Estimates, from a fitted model

Columns: ML-estimated band gap [eV]; ML-estimated volume per atom [Å³ per atom]
LaPtRbS4: 1.73 25.4
B3KNi2O7: 3.56 11.11
Ca2Fe2MgO6: 2.07 11.73
K0.32Ag0.48Fe1.6Se2: 0.66 22.6
CrC6S6 (Pnma): 2.54 22.2
CdSc2S3.67Se0.33: 2.19 22.1
In2S11Ti4: 0.81 20.2
S4SrY2: 3.04 24.1